Within ML-r2SCAN+rVV10 with HSE06 band edges, I-4 InPS4(100) on Pnma LaYO3(001) is found to have a valence band offset of the film with respect to the substrate of 0.3 eV. Within ML-r2SCAN+rVV10 with HSE06 band edges, the YPO4(100)/CaZn2P2(0001) heterojunction is found to have a valence band offset of the film with respect to the substrate of -4.3 eV. the TlBiS2(0001)/TiO2(101) (P42/mnm) heterojunction was studied in ML-r2SCAN+rVV10 with HSE06 band edges, where its valence band offset of the film with respect to the substrate equals 2.9 eV. the NaLuS2(10-14)/BAs(110) heterojunction was studied in ML-r2SCAN+rVV10 with HSE06 band edges, where its valence band offset of the film with respect to the substrate equals -1.3 eV. Within ML-r2SCAN+rVV10 with HSE06 band edges, the GaAs(111)A/CsCl(110) heterojunction is found to have a valence band offset of the film with respect to the substrate of 3.5 eV. Within ML-r2SCAN+rVV10 with HSE06 band edges, R3m BaTiO3(11-20) on I41/amd CaCrO4(101), fit 2 is found to have a valence band offset of the film with respect to the substrate of 1.4 eV. Within ML-r2SCAN+rVV10 with HSE06 band edges, the Ge(110)/SnSe(010) (Cmcm) heterojunction is found to have a valence band offset of the film with respect to the substrate of 0.3 eV. the hexagonal MoS2(0001)/Si(110) heterojunction, coincidence cell 2 was studied in ML-r2SCAN+rVV10 with HSE06 band edges, where its valence band offset of the film with respect to the substrate equals 0.0 eV.